Co₈₈Y₁₂ metallic glass (at.%) by ML-r2SCAN (remark: a learned potential made the glass) -> average bond length 2.634 angstrom
Ir2Sn2Ge (C2/m) by ML-r2SCAN -> N(E_F) 0.313 per eV per atom
B₆W₂SO₁₄ (#84) by ML-r²SCAN+rVV10 -> vibrational Helmholtz free energy at 1000 K -94 meV per atom
BaFr₂SiTe₂S₂ (#5) by ML-r2SCAN -> total IR intensity 1665 km/mol